Estimates for ideal, clean interfaces

According to ML-estimated r2SCAN+rVV10, Pna21 CdP2(100) on Cmc21 Zn2PN3(100) has a W_sep of 1.01 J/m^2.
According to ML-estimated r2SCAN+rVV10, a NdB6(111)/Th(100) stack has a W_sep of 2.26 J/m^2.
At the ML-estimated r2SCAN+rVV10 level, Cmcm YGe3(010) on P42/mnm V8N(100) shows a W_sep of 4.42 J/m^2.
At the ML-estimated r2SCAN+rVV10 level, Y(0001) deposited on Sr-terminated SrHfO3(101) (orthorhombic perovskite structure) (remark: this method failed a lab check: a work of adhesion's change between two substrates) shows a W_sep of 1.4 J/m^2.
According to ML-estimated r2SCAN+rVV10, Pbcn Mo2C(010) on P-31m PbSb2O6(10-11) (remark: this method failed a lab check: work of separation) has a W_sep of 2.98 J/m^2.
According to ML-estimated r2SCAN+rVV10, a Ru2B3(10-12)/NaTmS2(0001) stack (remark: this method failed a lab check: work of separation) has a W_sep of 1.18 J/m^2.
According to ML-estimated r2SCAN+rVV10, Pnma LaInO3(100) on Fm-3m PbS(110) has a W_sep of 0.99 J/m^2.
At the ML-estimated r2SCAN+rVV10 level, a BeO(11-20)/CaTe(100) stack shows a W_sep of 0.39 J/m^2.
At the ML-estimated r2SCAN+rVV10 level, Fm-3m Ir(100) on P63/mmc Zr(10-10) shows a W_sep of 6.37 J/m^2.
At the ML-estimated r2SCAN+rVV10 level, Cr(110) on SnO2(110) (rutile structure) (remark: this method failed a lab check: a work of adhesion's change between two substrates) shows a W_sep of 2.86 J/m^2.
At the ML-estimated r2SCAN+rVV10 level, a Ni3P(101)/Pa(110) stack shows a W_sep of 4.22 J/m^2.
According to ML-estimated r2SCAN+rVV10, a BeSiN2(010)/ZrGeO4(001) stack has a W_sep of 2.95 J/m^2.